Surrogate-model predictions for possibly hypothetical materials

amorphous Te$_{71}$Se$_{19}$As$_{10}$ by an ML model of a learned potential => density ρ 5.5 g cm⁻³
amorphous Te$_{75}$Ge$_{16}$Si$_9$ by an ML model of a learned potential => density ρ 5.1 g cm⁻³